Machine-learning estimates for materials that may not exist:

ML-r2SCAN+rVV10 run on amorphous Si77B23 oxynitride with 38% N (remark: a learned potential made the glass) finished: average nearest-neighbor bond length = 1.623 Å
ML-r2SCAN+rVV10 shifted to the HSE06 gap run on Sr3N2 (tristrontium dinitride) (I-42d) finished: photon energy hν at the 10 per micron onset of direct absorption = 2.43 eV
ML-r2SCAN+rVV10 run on Tl(0001) in contact with Mg-terminated cubic perovskite-structured KMgF3(001) finished: vertical distance across the interface = 3.08 Å
ML-r²SCAN run on Li2SO3 (P-3) finished: ab-plane hole mass = 6.7 mₑ
ML-r²SCAN run on Ba3Hf4Sn4 (Immm) finished: reflectance (λ = 650 nm) = 45.4 %
ML-r²SCAN run on SrPtZnGe2 (I-4m2) finished: electronic density of states at the Fermi level N(EF) = 0.311 per eV per atom
ML-r2SCAN+rVV10 run on Ba2Sb3 (P4/mbm) finished: imaginary part of the dielectric constant due to interband transitions at 0.5 eV = 26.3
ML-r2SCAN+rVV10 run on PbFCl (Pnma) finished: Debye temperature θD from the average phonon frequency = 274 K